Please note that all values here are machine-learned estimates of the indicated method's results, not actual calculations or measurements. Some random noise has been added.

Using surrogate r²SCAN+rVV10, we find that the relaxed work of separation for the rhenium (0001)/anti-anatase-structured dimolybdenum nitride (001) interface after the addition of a sheet density of 1.0e15 S atoms per cm² (remark: this method has passed no lab check, and failed one on pairs that react) is 1.6 J/m2.
We consider rock salt-structured magnesium oxide (110) coated with tantalum (110), with Al at an areal density of 12.6 nm^-2 at the boundary (remark: not checked against measurements), for which the surrogate DFT-r2SCAN work of separation (relaxed separated slabs minus the joined interface, per unit area, with the impurity on its preferred side) is 1.66 J/m2.
Turning to a layer of iridium (001) on a substrate of TiO2-terminated cubic perovskite-structured barium titanate (001) with 14.2 atoms/nm² of O sandwiched between them (remark: not checked against measurements), the surrogate DFT-r2SCAN work of separation amounts to 0.02 J/m2.
For iridium (111) in contact with ruthenium diboride-structured osmium diboride (210) across an interface containing 8.8e14 C atoms per square centimetre (remark: not checked against measurements), we find the surrogate DFT-r2SCAN film-substrate work of separation (including relaxation, with the impurity remaining on the surface where it is more stable) to be 2.84 J/m2.
For an interface holding a sheet density of 6.4e14 H atoms per cm² between CuAu (101) and rock salt-structured sodium fluoride (001) (remark: not checked against measurements), the relaxed work of separation expected from surrogate DFT-r2SCAN is 0.15 J/m2.
Result for the tin (100)/B-type pentoxide-structured tantalum pentoxide (100) stack with 12.2 atoms of Si per square nanometre between the layers (remark: not checked against measurements), surrogate DFT-r2SCAN level, work of adhesion (energy per area to part the interface into relaxed surfaces, leaving the impurity where the energy is lower): 0.5 J/m2.
Surrogate r²SCAN+rVV10 predicts the work of separation (relaxed separated slabs minus the joined interface, per unit area, with the impurity on its preferred side) for a film of cobalt aluminide (110) on V-terminated aluminium diboride-structured vanadium diboride (0001) with H at a coverage of 0.62 ML at the interface (remark: this method has passed no lab check, and failed one on pairs that react) to be 2.93 J/m2.
With exchange and correlation described by surrogate DFT-r2SCAN, the relaxed separation energy per unit area for a layer of silver (001) on a substrate of zirconia (-111) (baddeleyite type) with 7.9e14 atoms/cm² of Si sandwiched between them (remark: not checked against measurements) is 0.44 J/m2.
In the surrogate r²SCAN+rVV10 description of antimony (0001)/Hf-terminated aluminium diboride-structured hafnium diboride (0001) with N at a coverage of 2.00 ML between film and substrate (remark: this method has passed no lab check, and failed one on pairs that react), the relaxed work of separation (impurity left on the energetically preferred surface) is 0.6 J/m2.
As for N-terminated tantalum nitride (0001) (tungsten carbide type) covered first with 0.86 ML of O and then with indium (101) (remark: this method has passed no lab check, and failed one on pairs that react), the relaxed work of separation with surrogate r²SCAN+rVV10 comes out at 1.9 J/m2.
Modelling rhenium (0001) deposited over Mn impurities at 1.2e15 cm⁻² on Hf-terminated orthorhombic perovskite-structured strontium hafnate (010) (remark: not checked against measurements) with surrogate DFT-r2SCAN, one finds that the work of adhesion (energy per area to part the interface into relaxed surfaces, leaving the impurity where the energy is lower) is about 2.4 J/m2.
